Machine-learning estimates, not calculations

CsCl-type TbMg(111) on top of β-Ta2N(11-2-1) / ML-predicted r2SCAN+rVV10 / work of separation: 2.87 J/m²
α-Ti3AlC2(0001) on top of cubic HfRu(110) / ML-predicted r2SCAN+rVV10 / work of separation: 4.28 J/m²
monoclinic HgCdO2(100) on top of tetragonal CdZnTe2(100) [zincblende (110)] / ML-predicted r2SCAN+rVV10 / work of separation: 0.81 J/m²
Zr(0001) on ZrO2(110) (polar orthorhombic hafnia structure) / ML-predicted r2SCAN+rVV10 (remark: this method failed a lab check: a work of adhesion's change between two substrates) / work of separation: 2.47 J/m²